Predictions of a model fitted to DFT for known or invented materials (not calculations).

1. Ba0.5Pb0.5Hf0.25Sn0.75O3/Sr0.5Pb0.5ZrO3, pseudomorphic on Ba0.5Pb0.5SnO3(001): an ML model of a dielectric-dependent hybrid with spin–orbit coupling (remark: this method failed a lab check) valence band offset (Ba0.5Pb0.5Hf0.25Sn0.75O3 relative to Sr0.5Pb0.5ZrO3) -0.77 eV